Task: estimate the ML-r²SCAN+rVV10 with HSE06 band edges result for Cmcm LaRh(010) on I-4 ZnGa2Se4(100) (remark: this method failed a lab check).
Answer: n-type SBH 0.8 eV

Q: What does ML-r²SCAN+rVV10 with HSE06 band edges give for a cubic Pd₁₃Te₃ (100)/monoclinic InGa₃N₄ (010) [wurtzite (11-20)] Schottky contact (remark: this method failed a lab check)?
A: The n-type SBH is 0.8 eV.

Q: What does ML-r²SCAN+rVV10 with HSE06 band edges give for a CsCl-type NdZn (100)/orthorhombic KCuO₂ (110) Schottky contact (remark: this method failed a lab check; 4f levels left out)?
A: The n-type SBH is 0.3 eV.

Q: What does ML-r²SCAN+rVV10 with HSE06 band edges give for a hexagonal Hf₃Al₃C₅ (0001)/cubic InSb (110) Schottky contact (remark: this method failed a lab check)?
A: The n-type SBH is -0.1 eV.

Task: estimate the ML-r²SCAN+rVV10 with HSE06 band edges result for Fm-3m CoSi2(110) on R3m Sb2TeSe2(0001) (remark: this method failed a lab check).
Answer: n-type SBH 0.0 eV

Task: estimate the ML-r²SCAN+rVV10 with HSE06 band edges result for a tetragonal Ta₃B₂ (100)/orthorhombic MoO₃ (100) Schottky contact (remark: this method failed a lab check).
Answer: n-type SBH 0.2 eV

Task: estimate the ML-r²SCAN+rVV10 with HSE06 band edges result for a cubic ScAs (100)/orthorhombic Ca₂Sn (100) Schottky contact (remark: this method failed a lab check).
Answer: n-type SBH 0.7 eV

Q: What does ML-r²SCAN+rVV10 with HSE06 band edges give for an orthorhombic AuSn₄ (010)/rhombohedral TlBiTe₂ (0001) Schottky contact (remark: this method failed a lab check)?
A: The n-type SBH is -0.2 eV.

Q: What does ML-r²SCAN+rVV10 with HSE06 band edges give for a trigonal Ta₂C (0001)/rhombohedral KNdTe₂ (0001) Schottky contact (remark: this method failed a lab check; 4f levels left out)?
A: The n-type SBH is 1.9 eV.

Q: What does ML-r²SCAN+rVV10 with HSE06 band edges give for a hexagonal Be (0001)/cubic LiBr (100) Schottky contact (remark: this method failed a lab check)?
A: The n-type SBH is 4.2 eV.

Task: estimate the ML-r²SCAN+rVV10 with HSE06 band edges result for Pm-3m Ti3AlN(100) on P212121 Ag2GeO3(011) (remark: this method failed a lab check).
Answer: n-type SBH -0.1 eV

Q: What does ML-r²SCAN+rVV10 with HSE06 band edges give for a cubic HfN (100)/orthorhombic InSbS₃ (001) Schottky contact (remark: this method failed a lab check)?
A: The n-type SBH is 0.3 eV.

Q: What does ML-r²SCAN+rVV10 with HSE06 band edges give for Fm-3m Pt(100) on P-3m1 CaZn2As2(10-11) (remark: this method failed a lab check)?
A: The n-type SBH is 0.8 eV.

Task: estimate the ML-r²SCAN+rVV10 with HSE06 band edges result for a fcc Ag (100)/monoclinic BiVO₄ (010) Schottky contact (remark: this method failed a lab check).
Answer: n-type SBH 0.2 eV

Q: What does ML-r²SCAN+rVV10 with HSE06 band edges give for a tetragonal Ta₅Si₃ (101)/tetragonal LaOF (100) Schottky contact, fit 2 (remark: this method failed a lab check)?
A: The n-type SBH is 2.2 eV.

Q: What does ML-r²SCAN+rVV10 with HSE06 band edges give for a fcc Co (110)/hexagonal K₃Bi (101̄0) Schottky contact (remark: this method failed a lab check)?
A: The n-type SBH is -0.3 eV.